amorphous Al$_{0.5}$Si$_{0.5}$O$_{1.07}$N$_{0.46}$/InGaAs$_{2}$ stack / ML-r2SCAN with hybrid band edges (remark: a learned potential made the glass; this method failed a lab check) / electron barrier 3.5 eV
A15 niobium, single titanium impurity atom / ML-r²SCAN / heat of solution from its element 0.1 eV
Mn$_{3}$Ni$_{24}$PSbTe$_{3}$ (No. 139) / ML-r²SCAN / shear modulus 69 GPa
amorphous SiO$_{2}$/HfO$_{2}$ with a mixed-oxide dipole layer (75% Ga, 25% Ca) / ML-r²SCAN (remark: a learned potential made the glass; this method failed a lab check; the HfO2 is largely crystalline) / threshold shift -0.21 V
S$_{7}$Te (No. 14) / ML-r²SCAN / shear modulus 4.6 GPa
(100)-oriented Ca$_{6}$Ga$_{2}$H$_{9}$C$_{4}$N$_{7}$ surface (No. 115) / ML-r²SCAN / ionization potential 4.1 eV
Hg2O(NO3) (P21/c) / ML-r²SCAN (remark: without LO-TO splitting) / highest zone-center phonon 1484 cm-1
amorphous As$_{51}$Te$_{49}$ / an ML model of a learned potential / density 5.3 g/cm³
Ac$_{5}$Cl$_{7}$Sc$_{6}$Si$_{3}$Sn$_{3}$ (No. 193) / ML-r²SCAN / bulk modulus 55 GPa
amorphous Ge$_{21}$Si$_{41}$Te$_{38}$ / ML-r²SCAN (remark: a learned potential made the glass) / static dielectric constant 16
HgCdTe (62.5% Hg)/MgTe heterojunction, coherently strained to (001)-oriented Zn$_{0.125}$Cd$_{0.875}$Te / ML-HSE06+SOC (remark: this method failed a lab check) / electron barrier from the first layer into the second 1.7 eV
N$_{24}$Si$_{17}$V (No. 6) / ML-rev-vdW-DF2 / formation energy -1.2 eV/atom
monoclinic bismuth scandate, V$_{O}$ migration, ion charge: -2, path: the easiest / ML-r2SCAN on a learned potential's paths / migration barrier 0.6 eV
Ca4Nb9SnTe3O18 (P-1) / ML-r²SCAN / shear modulus 42 GPa
amorphous Si$_{0.79}$Y$_{0.14}$Sr$_{0.07}$O$_{1.86}$ / an ML model of a learned potential / density 2.8 g/cm³
Sr2CuTe2F2 (P-4m2) / ML-r²SCAN (remark: without LO-TO splitting) / highest zone-center phonon 281 cm-1